Estimates for ideal, clean interfaces

Crystal  Method  Remark  Work of separation [J/m²]
Be(0001)/SrBr2(100)  ML-r2SCAN+rVV10  this method failed a lab check: work of separation  0.5
HfW2(100)/Ir2P(100)  ML-r2SCAN+rVV10  -  6.5
LaPO4(001) with a Cu(001) overlayer  ML-r2SCAN+rVV10  this method failed a lab check: a work of adhesion's change between two substrates  0.8
YVO4(100) with a Li(110) overlayer  ML-r2SCAN+rVV10  this method failed a lab check: a work of adhesion's change between two substrates  1.2
Pb(110)/SrSnO3(001)  ML-r2SCAN+rVV10  this method failed a lab check: work of separation  0.8
V3Sb(100)/ZrRu(100)  ML-r2SCAN+rVV10  -  4.5
V2C(111)/Mo5Si3(110)  ML-r2SCAN+rVV10  -  4.4
ThRh3(100)/Si3Ge(110) [diamond structure (100)]  ML-r2SCAN+rVV10  this method failed a lab check: work of separation  4.9
P-6m2 TaN(10-10) on Imma NiFe2O4(100) [spinel (110)]  ML-r2SCAN+rVV10  this method failed a lab check: work of separation  1.4
CaHI(001)/GaP(111)B  ML-r2SCAN+rVV10  -  0.2
PdCoO2(01-12)/TaN(10-11) [P-6m2]  ML-r2SCAN+rVV10  -  3.9
tetragonal PbTiO3(210)/PbSe(110)  ML-r2SCAN+rVV10  -  0.8